Estimates, from a fitted model

Columns: ML-estimated band gap E_g [eV]; ML-estimated dielectric constant; ML-estimated melting temperature T_m [K]; ML-estimated volume per atom [Å³]; ML-estimated Debye temperature θ_D [K]
K$_7$Ga$_3$H$_8$N$_2$F$_{18}$ | 7.00 6.1 712 13.04 310
CoV₄BaNO₁₁ | 1.45 11.3 1318 13.40 370
Ce7.8La0.2Sb2S15 | 1.90 22.7 1736 24.6 270
Cs3Sb0.5Bi1.5Cl9 | 2.91 11.2 928 33.4 150
Ge$_{0.92}$Gd$_{0.08}$O$_{1.893}$ | 4.88 9.1 1490 12.73 440
Ta$_{0.02}$Ge$_{0.98}$O$_2$ | 4.74 10.2 1466 11.77 500
CoGe$_3$P$_3$ | 0.87 25.4 1063 16.84 470
AlPb3S4Cl | 1.99 42.2 1126 25.4 180
Nb$_{0.27}$Cu$_{0.73}$Te$_2$ | 0.60 13.7 1026 27.1 190
La15O24Pr | 5.33 22.6 2339 17.36 360
Rb$_3$Bi$_{1.8}$Sb$_{0.2}$Br$_9$ | 2.48 13.2 887 37.3 130
SiScSe$_3$ | 1.67 11.4 1380 24.1 230
Zr$_{0.9}$Te$_{0.1}$S$_2$ | 1.48 24.5 1570 22.9 270
Ga$_{0.92}$Sr$_{0.08}$HO$_2$ | 4.94 11.3 1199 8.84 540
Ag$_2$ZrF$_2$(SO$_3$)$_2$ | 3.53 12.6 793 14.17 250
Tl0.2Cs0.8LuCdTe3 | 1.60 13.0 1293 35.5 130
SiS$_{0.5}$C$_{0.5}$ | 2.19 9.1 1337 15.54 460
Tl3Bi1.64Sb0.36Cl9 | 2.83 22.4 679 29.5 140
BaInCuSe₃ | 1.79 13.0 1234 26.7 200
FeS$_{0.7}$Se$_{0.3}$ | 0.81 15.7 1326 16.98 260
ZnCdCe$_2$As$_4$ | 0.54 21.6 1543 23.5 240
NaTbTe$_{1.98}$S$_{0.02}$ | 2.05 14.3 1544 31.6 190
K$_2$In$_3$AgS$_6$ | 2.28 10.3 1089 26.3 210
LiB$_{0.02}$Sb$_{0.98}$Te$_2$ | 0.24 51 863 27.9 170